README: all listed values are machine-learned estimates of what the stated method would give and should not be cited as calculations or measurements. Some random noise has been added.

Property: defect-defect binding energy; system: a single Cd atom replacing Sc and the Be_Sc substitutional defect in adjacent positions in the bixbyite Sc2O3 lattice (remark: all defects neutral); surrogate HSE06 value: 0.5 eV.
Surrogate r2SCAN dopant segregation energy (positive if the dopant prefers the semiconductor interior to every interface site) for a substitutional Mg atom at the boundary between Si(001) and a film of PdAs2 (remark: an idealized interface): about -2.6 eV.
System: Li occupying one Ge site immediately neighbouring Au occupying one Ge site in SiGe; functional: surrogate HSE06; binding energy (drop in energy from two distant neutral defects to one neutral pair): 0.4 eV.
Note on a film of In(101) on LiF(001) (rock salt structure) with S at a coverage of 1.17 ML at the interface (remark: this method failed a lab check: a work of adhesion's change between two substrates): impurity-modified work of separation with surrogate r2SCAN+rVV10 is 0.4 J/m2.
The surrogate r2SCAN+rVV10 value of the work of separation for the Pt(001)/lithium niobate-type LiTaO3(10-10) boundary decorated with 0.59 ML of Si (remark: this method failed a lab check: a work of adhesion's change between two substrates) is about 1.6 J/m2.
For the pair binding energy (energy of the isolated neutral defects minus that of the neutral pair) for a complex of Ga occupying one Ge site and Zn at a site normally held by Ge at nearest-neighbour separation in Ge (Fd-3m), the surrogate HSE06 value is 0.21 eV.
[surrogate HSE06] The pairwise binding energy for one H atom in place of a host S atom immediately neighbouring interstitial Li in bulk 2H-WS2 (remark: all defects neutral) is 1.05 eV.
With the surrogate HSE06 functional, the pairing energy (isolated neutral defects minus neutral pair, positive if bound) for Ti on the Ge sublattice and an interstitial Co atom side by side in Ge (Fd-3m) works out to about 1.4 eV.
For Bi on the Si sublattice at the interface between YIn3 and Si(110) (remark: an idealized interface), surrogate r2SCAN gives the best-site segregation energy as -1.8 eV.
This section concerns a film of Pd(111) on HfO2(111) (baddeleyite structure) with B impurities at 1.4e15 cm⁻² at the interface (remark: this method failed a lab check: a work of adhesion's change between two substrates), whose relaxed separation work (lower of the values for leaving the impurity on the film or on the substrate) in surrogate r2SCAN+rVV10 is 1.4 J/m².
Within the surrogate r2SCAN approximation, the segregation energy (minimum dopant energy over interface sites minus its energy within the semiconductor) for the Zn_Ge substitutional defect sitting between the Ca5Si3 film and the Ge(001) surface (remark: an idealized interface) takes the value about -0.9 eV.
We consider the nearest-neighbour pair of As on the O sublattice and substitutional Zn on the Ga site in β-Ga2O3, for which the surrogate HSE06 pairing energy (isolated neutral defects minus neutral pair, positive if bound) is 0.8 eV.
According to surrogate r2SCAN, the relaxed separation work for the Os(0001)/tetragonal zirconia-type ZrO2(101) boundary decorated with 13.2 C atoms per square nanometre (remark: not checked against measurements) equals about 0.8 J/m².
Checked the surrogate r2SCAN+rVV10 relaxed separation work (lower of the values for leaving the impurity on the film or on the substrate) for delafossite-type PdCoO2(01-12) coated with Ru(0001), with 8.7 O atoms per square nanometre at the boundary (remark: this method has passed no lab check, and failed one on pairs that react) and got about 1.4 J/m2.
